Estimates, from a fitted model

The ML-estimated band-gap energy of Fe1 Mg3 O3 lies near 2.70 electron volts.